Estimates from a network trained on simulations for possibly hypothetical materials.

ZnF2 (110) (P4_2/mnm)/MoS2 (0001) (R3m) heterojunction
functional: ML-r2SCAN+rVV10 with HSE06 band edges
valence band lineup (ZnF2 measured from MoS2): -4.61 eV

CdCl2 (0001) (R-3m)/SrZn2P2 (0001) (P-3m1) heterojunction
functional: ML-r2SCAN+rVV10 with HSE06 band edges
valence band lineup (CdCl2 measured from SrZn2P2): -4.27 eV